These calculated values have been blurred a little, so none is exact

With approximate HSE06, we obtain for F occupying one O site in the first coordination shell of a single Nb atom replacing Hf in monoclinic HfO2 (P21/c) a stabilization energy of the pair in F_O(+1) + Nb_Hf(+1) → F_O–Nb_Hf(+2) of -0.42 eV.
With approximate HSE06, we obtain for Li on Ga's site next to Sc on Ga's site in wurtzite GaN a position of the -1/-2 level above the VBM of 1.11 eV.